A fitted model's guesses

ML-DFT-r2SCAN run on Au3IrSr [No. 107], (101) surface finished: workfunction = 3.5 eV
ML-r²SCAN+rVV10 run on Zn11Sn3Ge4Ti2Te10 [No. 119], (105) surface finished: surface energy σ = 0.7 J m-2